Rough figures, taken from calculations and perturbed at random

GaN, complex formed by beryllium replacing gallium and cadmium replacing gallium; approximate HSE06; pair binding energy for n-type limit, E$_{F}$ = E$_{c}$ (positive if bound): -0.38 eV
4H-SiC, complex formed by boron replacing carbon and a carbon-site vacancy; approximate HSE06; pair binding energy for $\mathrm{B_{C}}^{-1}$ + $\mathrm{V_{C}}^{+1}$ → ($\mathrm{B_{C}}$-$\mathrm{V_{C}}$)$^{0}$ (positive if bound): 0.97 eV
monoclinic HfO$_{2}$ (space group P2$_{1}$/c, #14), complex formed by titanium replacing hafnium and nitrogen at an interstitial site; approximate HSE06 (remark: Ti_Hf–N_i can rearrange into a lower defect; N_i can rearrange into a lower defect); pair binding energy for $\mathrm{Ti_{Hf}}^{0}$ + $\mathrm{N_{i}}^{+3}$ → ($\mathrm{Ti_{Hf}}$-$\mathrm{N_{i}}$)$^{+3}$ (positive if bound): 1.16 eV
Ga2O3 (space group C2/m), Na migration by the interstitial mechanism, β-phase, charge +1; approximate HSE06; E$_{mig}$ along [0 1 0]: 0.47 eV
rock-salt TiC, vacancy-assisted diffusion of substitutional tin on titanium sites; approximate r2SCAN (remark: The search reached its limit of time before it had tried every likely hop, so a lower path is likelier than usual; In r2SCAN the search met a form with two or more host atoms on other elements' sites, 4.6 eV under the path's top; The C atoms round a vacancy of Ti can bond to each other in many ways, of which a search meets only some); 3D migration barrier: 5.71 eV
hexagonal La2O3 (space group P-3m1), N on O's site next to interstitial H; approximate HSE06; pair binding energy for $\mathrm{N_{O}}^{-1}$ + $\mathrm{H_{i}}^{+1}$ → ($\mathrm{N_{O}}$-$\mathrm{H_{i}}$)$^{0}$ (positive if bound): 1.04 eV
Ge, migration of the fluorine interstitial, q = -1; approximate r2SCAN; 3D migration barrier: 0.54 eV
GaAs (space group F-43m), P migration by the interstitial mechanism, zinc-blende, charge -1; approximate r2SCAN; 3D migration barrier: 1.13 eV
AlN, complex formed by calcium replacing aluminum and gallium replacing aluminum; approximate HSE06; pair binding energy for $\mathrm{Ca_{Al}}^{0}$ + $\mathrm{Ga_{Al}}^{0}$ → ($\mathrm{Ca_{Al}}$-$\mathrm{Ga_{Al}}$)$^{0}$ (positive if bound): -0.18 eV
bixbyite In2O3 (space group Ia-3), N on O's site next to a vacancy of O; approximate HSE06 (remark: the host may rearrange around N_O–v_O(+6); N_O–v_O(+6) may not be converged; the host may rearrange around N_O–v_O(+4)); (+6/+4) charge transition level above the VBM: 0.26 eV
InP, complex formed by cadmium replacing indium and selenium replacing phosphorus; approximate HSE06; pair binding energy for $\mathrm{Cd_{In}}^{-1}$ + $\mathrm{Se_{P}}^{+1}$ → ($\mathrm{Cd_{In}}$-$\mathrm{Se_{P}}$)$^{0}$ (positive if bound): 0.36 eV
CdTe, phosphorus replacing tellurium; approximate HSE06 (remark: the host may rearrange around P_Te(+1)); (+1/−1) charge transition level above the VBM: 0.2 eV
rutile TiO$_{2}$, complex formed by gallium replacing titanium and magnesium replacing titanium; approximate HSE06 (remark: sensitive to the host's soft mode; Ga_Ti–Mg_Ti(0) may not be converged); (0/−3) charge transition level above the VBM: 0.37 eV
ordered Hf$_{0.5}$Zr$_{0.5}$O$_{2}$ (space group Pc, #7), complex formed by strontium replacing hafnium and an oxygen-site vacancy, an ordered alloy; approximate HSE06; (0/−1) charge transition level above the VBM: 4.22 eV
alpha-Al$_{2}$O$_{3}$ (space group R$\bar{3}$c, #167), complex formed by lanthanum replacing aluminum and magnesium replacing aluminum; approximate HSE06; (0/−1) charge transition level below the CBM: 6.61 eV
ZnO, complex formed by silver replacing zinc and gallium replacing zinc; approximate HSE06; pair binding energy for neutral defects (positive if bound): 2.16 eV
Si, migration of the calcium interstitial, q = +2; approximate HSE06; 3D migration barrier: 1.69 eV
cubic Sc2O3 (space group Ia-3), F on O's site next to interstitial H; approximate HSE06; pair binding energy for Fermi level at the host's own trapped hole's level (positive if bound): -0.34 eV
fluorite-type CoSi$_{2}$, vacancy-assisted diffusion of substitutional silver on cobalt sites; approximate r2SCAN; 3D migration barrier: 2.11 eV
bulk 2H-MoS$_{2}$, migration of the silicon interstitial, q = 0; approximate r2SCAN; migration barrier within the (0 0 1) plane: 0.63 eV
low quartz (SiO$_{2}$), complex formed by carbon replacing oxygen and germanium replacing silicon; approximate HSE06 (remark: C_O–Ge_Si can rearrange into a lower defect); (0/−1) charge transition level above the VBM: 4.69 eV
bixbyite Y$_{2}$O$_{3}$, migration of the hafnium interstitial, q = +2; approximate HSE06; 3D migration barrier: 2.27 eV
monoclinic ZrO2 (space group P21/c), Ga on Zr's site next to Ti on Zr's site; approximate HSE06; pair binding energy for $\mathrm{Ga_{Zr}}^{-1}$ + $\mathrm{Ti_{Zr}}^{-2}$ → ($\mathrm{Ga_{Zr}}$-$\mathrm{Ti_{Zr}}$)$^{-3}$ (positive if bound): 0.02 eV
Si2N2O (space group Cmc21), N on O's site next to N on O's site; approximate HSE06; (+1/0) charge transition level above the VBM: 1.8 eV
zinc-blende ZnSe (space group F-43m), vacancy of Zn next to a vacancy of Zn; approximate HSE06 (remark: v_Zn–v_Zn can rearrange into a lower defect); pair binding energy for $\mathrm{V_{Zn}}^{-1}$ + $\mathrm{V_{Zn}}^{-1}$ → ($\mathrm{V_{Zn}}$-$\mathrm{V_{Zn}}$)$^{-2}$ (positive if bound): 1.15 eV
InGaZnO4 (space group P2/m), N on O's site next to interstitial H, an ordered alloy; approximate HSE06; pair binding energy for $\mathrm{N_{O}}^{-1}$ + $\mathrm{H_{i}}^{+1}$ → ($\mathrm{N_{O}}$-$\mathrm{H_{i}}$)$^{0}$ (positive if bound): 1.69 eV
rhombohedral LaAlO$_{3}$, complex formed by silicon replacing aluminum and hydrogen at an interstitial site; approximate HSE06 (remark: Si_Al–H_i(+2) is lower with its parts further apart); (+2/0) charge transition level above the VBM: 4.02 eV
CuAu-I ordered In$_{0.5}$Ga$_{0.5}$As (space group P$\bar{4}$m2, #115), complex formed by beryllium replacing gallium and beryllium replacing gallium, an ordered alloy; approximate HSE06 (remark: Be_Ga–Be_Ga(-2) can rearrange into a lower defect); pair binding energy for $\mathrm{Be_{Ga}}^{-1}$ + $\mathrm{Be_{Ga}}^{-1}$ → ($\mathrm{Be_{Ga}}$-$\mathrm{Be_{Ga}}$)$^{-2}$ (positive if bound): -0.48 eV
garnet Y$_{3}$Al$_{5}$O$_{12}$, migration of the antimony interstitial, q = +5; approximate HSE06 (remark: In r2SCAN a form with the displaced host atom further from the guest, or the host further rearranged, lies up to 0.6 eV below the lowest compact form); 3D migration barrier: 2.44 eV
α-quartz GeO$_{2}$ (space group P3$_{1}$21, #152), oxygen divacancy; approximate HSE06; pair binding energy for $\mathrm{V_{O}}^{0}$ + $\mathrm{V_{O}}^{0}$ + e⁻ → ($\mathrm{V_{O}}$-$\mathrm{V_{O}}$)$^{-1}$ (positive if bound): 0.11 eV
C (space group Fd$\bar{3}$m, #227), complex formed by substitutional aluminum and a native carbon interstitial; approximate HSE06 (remark: Al_C–C_i(+2) has rearranged away from the named sites); (+2/0) charge transition level above the VBM: 1.06 eV
ZnTe, migration of the calcium interstitial, q = +2; approximate r2SCAN; 3D migration barrier: 1.22 eV